At the ML-r2SCAN+rVV10 level, the (001) As3Cd4Cs surface (space group P4/mmm) shows an ionization energy of 1.97 eV.
At the ML-r2SCAN+rVV10 level, the (11-20) surface of CaSiF6 (space group R-3m) shows an ionization energy of 9.61 eV.
According to ML-r2SCAN+rVV10, the (111) CdDyRbTe3 surface (space group P1) (remark: 4f levels left out) has an ionization energy of 4.73 eV.
At the ML-r²SCAN level, the (102) surface of In2Al3N5 (space group P21) shows an ionization energy of 5.38 eV.